interface between Ta₂AlC and Si(110), with segregated Ga / ML-r²SCAN with HSE06 band edges (remark: this method failed a lab check) / n-SBH 0.34 eV
Sb₃₈P₅Te₅₇ glass / ML-r²SCAN+rVV10 (remark: a learned potential made the glass) / E 20.6 GPa
La₀.₉Al₀.₁O₁.₅/1L MoS₂ / ML-r²SCAN with hybrid band edges (remark: a learned potential made the glass; this method failed a lab check) / electron injection barrier 3.77 eV
Ga₂SiS (I-42d), scandium-for-silicon substitution, at the chemical potential limit most favorable to the defect / ML-r²SCAN with HSE06 band edges (remark: further charges may be stable) / formation energy for EF in the middle of the band gap 2.82 eV
Cs₂CdGeTe₄S₃ (P6₃mc) / ML-DFT-HSE06 / estimated band gap Eg 1.80 eV
As₁₁Sb₅Se₈₄ glass / ML-DFT-HSE06 (remark: a learned potential made the glass) / estimated Eg excluding tail states 2.00 eV
Cu₂HgSiTe₄ (I-42m), aluminum-for-silicon substitution / ML-DFT-HSE06 (remark: further charges may be stable) / acceptor level (0/-) above Ev 0.03 eV
PtOF2 (Pca21), Ni on Pt's site / ML-DFT-HSE06 (remark: further charges may be stable) / acceptor level (0/-) above Ev 0.64 eV
Ba39Ca6Nb4FeAg3 (P4/mmm) / ML-DFT-r2SCAN / plasma frequency 1.24 eV
(Al₂O₃)₀.₆₇(CaO)₀.₂₁₄(Nb₂O₅)₀.₁₁₆ glass / ML-r²SCAN+rVV10 (remark: a learned potential made the glass) / E 128 GPa
Co₂PaO₆ (P-31m) / ML-DFT-r2SCAN / modulus of elasticity in shear 86 GPa
(TiO₂)₀.₆₃₇(La₂O₃)₀.₁₇₂(Ta₂O₅)₀.₁₀₂(SiO₂)₀.₀₈₉ glass / ML-DFT-r2SCAN (remark: a learned potential made the glass) / estimated bandgap with tail states 3.27 eV
beta-lanthanum disulphide, chlorine-for-sulfur substitution, at the chemical potential limit most favorable to the defect / ML-r²SCAN with HSE06 band edges (remark: further charges may be stable) / formation energy for EF in the middle of the band gap 0.43 eV
SrGa₂TeS₃(133) surface (Fddd) / ML-DFT-r2SCAN / valence band maximum below the vacuum level 5.60 eV
amorphous Ta77Si23 oxynitride with 21% N / ML-DFT-r2SCAN (remark: a learned potential made the glass) / form. energy -2.45 eV/atom
P6₃/mmc Ti₂AlC(0001)/C2/c SrSiO₃(10-1) stack / ML-r²SCAN+rVV10 (remark: this method failed a lab check) / interfacial work of separation 1.57 J m⁻²